* CaIrGe5 (calcium iridium germanide) [#123]: ML-r²SCAN elastic modulus c44 33.6 GPa
* PdSn3As2 (palladium tin arsenide) [#71]: ML-r²SCAN elastic modulus c44 24.1 GPa
* Sr-Pd-Ga compound Sr2Pd3Ga [#166]: ML-r²SCAN elastic modulus c44 18.6 GPa
* YRu2GeC [#63]: ML-r²SCAN elastic modulus c44 59.5 GPa